Machine-learning estimates, not calculations

| compound | method | remark | result |
|---|---|---|---|
| Fm-3m TbAs(100) on P-3m1 Nd2O2Se(01-11) | estimated r²SCAN+rVV10 | this method failed a lab check: work of separation | work per unit area to separate the interface into two free surfaces 0.96 J m-2 |
| cubic MgAl2O4(111)/orthorhombic InVO4(010) interface | estimated r²SCAN+rVV10 | - | work per unit area to separate the interface into two free surfaces 1.36 J m-2 |
| P63/mcm Hf5Si3(10-11) on Im-3m Ta(110) | estimated r²SCAN+rVV10 | - | work per unit area to separate the interface into two free surfaces 3.93 J m-2 |
| hexagonal Re(0001)/orthorhombic TcP3(100) interface | estimated r²SCAN+rVV10 | this method failed a lab check: work of separation | work per unit area to separate the interface into two free surfaces 3.61 J m-2 |
| Pb(001) on Ti-ended Ti2AlN(0001) (211 MAX structure) | estimated r²SCAN+rVV10 | this method has passed no lab check, and failed one on pairs that react | reversible work per unit area to separate the interface into two free surfaces 2.64 J m-2 |
| tetragonal FeNi(001)/orthorhombic Cr3C2(101) interface | estimated r²SCAN+rVV10 | - | work per unit area to separate the interface into two free surfaces 4.97 J m-2 |
| cubic Mo3Ge(110)/hexagonal Tb(10-11) interface | estimated r²SCAN+rVV10 | - | work per unit area to separate the interface into two free surfaces 3.79 J m-2 |
| YF3(001) (β-YF3 type)/Al3Sc(111) interface | estimated r²SCAN+rVV10 | this method failed a lab check: a work of adhesion's change between two substrates | reversible work per unit area to separate the interface into two free surfaces 0.8 J m-2 |
| Fm-3m ZrO2(111) on I4/mmm OsAl2(001) | estimated r²SCAN+rVV10 | - | work per unit area to separate the interface into two free surfaces 1.87 J m-2 |
| hexagonal Cd(10-10)/rhombohedral CuRhO2(10-14) interface | estimated r²SCAN+rVV10 | this method failed a lab check: work of separation | work per unit area to separate the interface into two free surfaces 2.13 J m-2 |
| Pm-3m HoRh(110) on R-3m NaTmS2(10-14) | estimated r²SCAN+rVV10 | this method failed a lab check: work of separation | work per unit area to separate the interface into two free surfaces 1.4 J m-2 |
| hexagonal TaSi2(10-10)/rhombohedral CsGeI3(11-20) interface | estimated r²SCAN+rVV10 | this method failed a lab check: work of separation | work per unit area to separate the interface into two free surfaces 1.1 J m-2 |